Surrogate-model predictions

ML-predicted hybrid DFT (HSE06) predicts that the Mg<sub>Hf</sub>–Na<sub>i</sub> complex in ferroelectric orthorhombic hafnium dioxide has an E<sub>b</sub> for (Mg<sub>Hf</sub>–Na<sub>i</sub>)<sup>3-</sup> formed from Mg<sub>Hf</sub><sup>2-</sup> + Na<sub>i</sub><sup>1-</sup> (energy cost of separating the pair) of 0.27 eV.

ML-hybrid DFT (HSE06) predicts that a complex of aluminum substituting for carbon and vanadium substituting for silicon in 4H-silicon carbide has an E<sub>b</sub> for (Al<sub>C</sub>–vanadium<sub>Si</sub>)<sup>2+</sup> formed from Al<sub>C</sub><sup>1+</sup> + vanadium<sub>Si</sub><sup>1+</sup> (energy cost of separating the pair) of 0.79 eV.